Surrogate-model predictions

| Formula | Theory | Work of separation [J/m2] |
|---|---|---|
| Re (10-11) (P6₃/mmc) on top of TaP (103) (I4₁md) | estimated r²SCAN+rVV10 | 4.51 |